C4H2Cl3O4Rb [P21/c] | ML-r2SCAN+rVV10 | CBM effective mass: 7.0 m_e